Estimated by a model fitted to DFT

At the estimated HSE06 level, the N_O-Mn_i complex in HfO2 [Pca21] (remark: shallow levels aren't counted) shows a +1/0 charge-state transition energy above the VBM of 3.17 eV.